AlAs1−xPx (x = 0.125)/cadmium selenide heterojunction, (001) orientation, at the in-plane lattice constant of GaAs
functional: ML-HSE06+SOC
remark: this method failed a lab check
conduction band offset ΔE_c (positive if lower in the first layer): -0.85 eV

InxGa1−xP (x = 0.6875)/germanium heterojunction, (110) orientation, at the in-plane lattice constant of GaAs
functional: ML-HSE06+SOC
remark: this method failed a lab check
conduction band offset ΔE_c (positive if lower in the first layer): -0.09 eV

InxAl1−xAs (x = 0.0625)/Si1−xGex (x = 0.90625) heterojunction, (001) orientation, at the in-plane lattice constant of Zn0.75Cd0.25Se
functional: ML-HSE06+SOC
remark: this method failed a lab check
conduction band offset ΔE_c (positive if lower in the first layer): -0.20 eV

silicon/Si1−xGex (x = 0.125) heterojunction, (001) orientation, at the in-plane lattice constant of Al0.625Ga0.375As
functional: ML-HSE06+SOC
remark: this method failed a lab check
conduction band offset ΔE_c (positive if lower in the first layer): 0.09 eV

InxGa1−xAs (x = 0.125)/InxAl1−xAs (x = 0.3125) heterojunction, (001) orientation, at the in-plane lattice constant of AlAs
functional: ML-HSE06+SOC
remark: this method failed a lab check
conduction band offset ΔE_c (positive if lower in the first layer): 0.40 eV

In0.1875Al0.1875Ga0.625As0.5Sb0.5/Zn0.375Cd0.125Mg0.5S heterojunction, (110) orientation, at the in-plane lattice constant of GaSb
functional: ML-HSE06+SOC
remark: this method failed a lab check
conduction band offset ΔE_c (positive if lower in the first layer): 0.09 eV

In0.3125Ga0.6875As0.375P0.625/InxAl1−xAs (x = 0.5) heterojunction, (001) orientation, at the in-plane lattice constant of GaAs
functional: ML-HSE06+SOC
remark: this method failed a lab check
conduction band offset ΔE_c (positive if lower in the first layer): 0.06 eV

GaAs1−xSbx (x = 0.8125)/ZnxMg1−xTe (x = 0.5625) heterojunction, (001) orientation, at the in-plane lattice constant of InP
functional: ML-HSE06+SOC
remark: this method failed a lab check
conduction band offset ΔE_c (positive if lower in the first layer): 0.58 eV

HgxZn1−xS (x = 0.5625)/In0.0625Al0.1875Ga0.75As heterojunction, (001) orientation, at the in-plane lattice constant of GaAs
functional: ML-HSE06+SOC
remark: this method failed a lab check
conduction band offset ΔE_c (positive if lower in the first layer): 0.93 eV

InxGa1−xP (x = 0.4375)/aluminum antimonide heterojunction, (001) orientation, at the in-plane lattice constant of InP
functional: ML-HSE06+SOC
remark: this method failed a lab check
conduction band offset ΔE_c (positive if lower in the first layer): 0.40 eV

In0.4375Ga0.5625As/In0.75Al0.125Ga0.125As on GaSb(110)
functional: ML-HSE06+SOC
remark: this method failed a lab check
conduction band offset ΔE_c (positive if lower in the first layer): 0.18 eV

In0.375Ga0.625As0.875Sb0.125/Al0.75Ga0.25As0.1875Sb0.8125 on In0.77Ga0.23P(001)
functional: ML-HSE06+SOC
remark: this method failed a lab check
conduction band offset ΔE_c (positive if lower in the first layer): 0.66 eV

Al0.3125Ga0.6875As0.5P0.5/AlxGa1−xAs (x = 0.625) heterojunction, (110) orientation, at the in-plane lattice constant of GaAs
functional: ML-HSE06+SOC
remark: this method failed a lab check
conduction band offset ΔE_c (positive if lower in the first layer): 0.03 eV

GaAs1−xSbx (x = 0.5625)/GaAs1−xSbx (x = 0.875) heterojunction, (001) orientation, at the in-plane lattice constant of InAs
functional: ML-HSE06+SOC
remark: this method failed a lab check
conduction band offset ΔE_c (positive if lower in the first layer): 0.25 eV

Hg0.3125Mg0.6875S0.75Se0.1875Te0.0625/AlAs1−xPx (x = 0.1875) heterojunction, (001) orientation, at the in-plane lattice constant of InP
functional: ML-HSE06+SOC
remark: this method failed a lab check
conduction band offset ΔE_c (positive if lower in the first layer): 0.42 eV

GaAs1−xSbx (x = 0.375)/In0.125Ga0.875As0.4375P0.5625 heterojunction, (001) orientation, at the in-plane lattice constant of InP
functional: ML-HSE06+SOC
remark: this method failed a lab check
conduction band offset ΔE_c (positive if lower in the first layer): 0.06 eV